Surrogate-model predictions

According to ML-estimated r2SCAN+rVV10, WC-type ZrTe (10-10)/orthorhombic YGe3 (010) has an ideal work of separation of 1.93 J/m2. At the ML-estimated r2SCAN+rVV10 level, orthorhombic Sc2Te3 (001)/cuprite Cu2O (110) shows an ideal work of separation of 1.44 J/m2. At the ML-estimated r2SCAN+rVV10 level, Nb (110) on TiSi-terminated Ti5Si3 (10−11) (remark: this method has passed no lab check, and failed one on pairs that react) shows an ideal work of separation of 3.67 J/m2. At the ML-estimated r2SCAN+rVV10 level, body-centered tetragonal In (110)/trigonal GaPO4 (10-12) (remark: this method failed a lab check: work of separation) shows an ideal work of separation of 1.18 J/m2. According to ML-estimated r2SCAN+rVV10, cubic AlAs (110)/monoclinic Nb2O5 (100) has an ideal work of separation of 0.85 J/m2. At the ML-estimated r2SCAN+rVV10 level, Sn (100) on LaAlO3 (10−10) (remark: this method failed a lab check: a work of adhesion's change between two substrates) shows an ideal work of separation of 0.69 J/m2. At the ML-estimated r2SCAN+rVV10 level, A15 Cr3Si (100)/cubic ScPt (110) shows an ideal work of separation of 3.32 J/m2. At the ML-estimated r2SCAN+rVV10 level, rock-salt TbAs (100)/orthorhombic V3B4 (110) shows an ideal work of separation of 2.18 J/m2. At the ML-estimated r2SCAN+rVV10 level, rutile IrO2 (100)/hexagonal V2AlC (0001) shows an ideal work of separation of 5.83 J/m2. At the ML-estimated r2SCAN+rVV10 level, cubic VH2 (111)/antiperovskite Ti3InN (111) shows an ideal work of separation of 3.41 J/m2. At the ML-estimated r2SCAN+rVV10 level, hexagonal Tc (0001)/trigonal Sc2C (0001) shows an ideal work of separation of 3.88 J/m2. According to ML-estimated r2SCAN+rVV10, cubic TiC (100)/rock-salt TbAs (100) has an ideal work of separation of 1.18 J/m2. According to ML-estimated r2SCAN+rVV10, C2/m TiO(20-1) on P63/mmc Tc(10-10) has an ideal work of separation of 3.35 J/m2. According to ML-estimated r2SCAN+rVV10, cubic TaC (100)/monoclinic InTaO4 (010) (remark: this method failed a lab check: work of separation) has an ideal work of separation of 1.4 J/m2. At the ML-estimated r2SCAN+rVV10 level, Sc (0001) on N-terminated tungsten carbide-type TaN (0001) (remark: this method has passed no lab check, and failed one on pairs that react) shows an ideal work of separation of 7.25 J/m2. According to ML-estimated r2SCAN+rVV10, hexagonal Zr (10-10)/1T'-MoTe2 (001) has an ideal work of separation of 1.85 J/m2. According to ML-estimated r2SCAN+rVV10, cubic ZrB12 (111)/α-Ti3AlC2 (0001) has an ideal work of separation of 8.11 J/m2. At the ML-estimated r2SCAN+rVV10 level, fcc Au (110)/orthorhombic Co2Si (100) shows an ideal work of separation of 2.99 J/m2. According to ML-estimated r2SCAN+rVV10, tetragonal TiAl (001)/tetragonal PbTiO3 (100) (remark: this method failed a lab check: work of separation) has an ideal work of separation of 3.83 J/m2. According to ML-estimated r2SCAN+rVV10, Pm-3m ThTe(110) on P63/mmc Lu(10-10) has an ideal work of separation of 1.95 J/m2. According to ML-estimated r2SCAN+rVV10, P-6m2 MoC(10-10) on Pnma LaLuO3(001) (remark: this method failed a lab check: work of separation) has an ideal work of separation of 1.82 J/m2. According to ML-estimated r2SCAN+rVV10, cubic Ca (111)/rhombohedral RbNdSe2 (0001) (remark: this method failed a lab check: work of separation) has an ideal work of separation of 0.22 J/m2. At the ML-estimated r2SCAN+rVV10 level, Fddd TiSi2(111) on Fm-3m PtIn2(110) shows an ideal work of separation of 1.9 J/m2. According to ML-estimated r2SCAN+rVV10, perovskite NdScO3 (001)/rhombohedral CaCN2 (11-20) has an ideal work of separation of 1.38 J/m2. According to ML-estimated r2SCAN+rVV10, cubic LaPt2 (110)/γ-Sr2GeSe4 (100) (remark: this method failed a lab check: work of separation) has an ideal work of separation of 1.54 J/m2. At the ML-estimated r2SCAN+rVV10 level, cubic LuS (100)/hexagonal Nb2AlC (0001) shows an ideal work of separation of 2.59 J/m2. According to ML-estimated r2SCAN+rVV10, cubic RhSi (110)/cubic AlAs (110) (remark: this method failed a lab check: work of separation) has an ideal work of separation of 1.35 J/m2. According to ML-estimated r2SCAN+rVV10, cubic Sr3SnO (110)/rhombohedral NiS (11-20) has an ideal work of separation of 1.77 J/m2. According to ML-estimated r2SCAN+rVV10, Im-3m K(110) on P-6m2 ZrTe(10-10) has an ideal work of separation of 0.79 J/m2. At the ML-estimated r2SCAN+rVV10 level, P213 RhSi(100) on Pm-3m NbRh3(110) shows an ideal work of separation of 3.84 J/m2. According to ML-estimated r2SCAN+rVV10, monoclinic NbAs2 (20-1)/cubic TiN (100) has an ideal work of separation of 1.41 J/m2. At the ML-estimated r2SCAN+rVV10 level, Cd (0001) on rutile-type TiO2 (101) (remark: this method failed a lab check: a work of adhesion's change between two substrates) shows an ideal work of separation of 0.58 J/m2.